1. a-Be0.6Zr0.4O1.4 deposited on indium arsenide: ML-r2SCAN with hybrid band edges (remark: a learned potential made the glass; this method failed a lab check) conduction-edge offset (Be0.6Zr0.4O1.4 relative to InAs) 3.48 eV
2. a-Si0.6Al0.4O1.8 deposited on gallium antimonide: ML-r2SCAN with hybrid band edges (remark: a learned potential made the glass; this method failed a lab check) conduction-edge offset (Si0.6Al0.4O1.8 relative to GaSb) 3.58 eV
3. a-B0.8Er0.2O1.5 deposited on 4H-SiC: ML-r2SCAN with hybrid band edges (remark: a learned potential made the glass; this method failed a lab check; 4f levels left out) conduction-edge offset (B0.8Er0.2O1.5 relative to 4H-SiC) 2.45 eV
4. a-B2Sr2O5 deposited on gallium nitride: ML-r2SCAN with hybrid band edges (remark: a learned potential made the glass; this method failed a lab check) conduction-edge offset (B2Sr2O5 relative to GaN) 2.32 eV